## Pm$\bar{3}$m HfIr$_3$(100) contact to I4$_1$/a AgTcO$_4$(001)
ML-r2SCAN+rVV10 with HSE06 band edges results
remark: this method failed a lab check
electron barrier: 0.1 eV